Estimates, from a fitted model

# ML-estimated Debye temperature [kelvin]
Li5N3Sr3: 320
CaBaAsCl: 238
LaGe2Ir3: 334
LaFe4Al4: 427
Nb0.3Ti0.6555Hf0.0345Cr2.01: 484
Pt0.83Cr0.17: 274
Cu4TlLi: 249
Fe1.2Rh0.8: 360